# A fitted model's guesses (not simulated directly)

When ZnGa2SeO3 [I41/amd] is calculated with ML-r2SCAN meta-GGA, the vibrational free energy at 1000 K is -255 meV/atom. When Zn3(AsH4)3(AsTe3) [Cmc21] is calculated with ML-r2SCAN shifted to the HSE06 gap, the absorption coefficient at 589 nm from direct transitions is 0.0 per μm. When AgNiPO4 [P-1] is calculated with ML-r2SCAN shifted to the HSE06 gap, the V_d is 41.7. When Rb3Zn2GeCl9 [P-3m1] is calculated with ML-r2SCAN+U+rVV10, the formation energy with SOC is -1.72 eV/atom. We ran ML-r2SCAN+U on Mg2V(PSi4)(P2Si7) [P21/c] and found that its V/N is 18.7 Å³ per atom. When Mg(0001) on Sn-ended Zr2SnC(0001) (211 MAX structure) is calculated with ML-r2SCAN+rVV10, the vertical distance across the interface is 2.62 Å. We ran ML-r2SCAN meta-GGA on CaIrCuSn [Amm2] and found that its C12 is 69 GPa. When an O-site vacancy (V_O) in X1-lanthanum oxyorthosilicate is calculated with ML-r2SCAN with HSE06 band edges (remark: further charges may be stable), the charge-state transition level (0/-1) under the CBM is 0.58 eV.